Rough figures, taken from calculations and perturbed at random

Calculations on migration of interstitial potassium in MoS2 (P63/mmc) (bulk 2H, charge +1) with approximate r2SCAN (remark: r2SCAN's barrier changed by -0.35 eV from the smaller supercell to the larger, so it may not be converged in the cell's size) yield a hopping barrier for long-range diffusion (within the (0 0 1) plane) of 1.04 eV.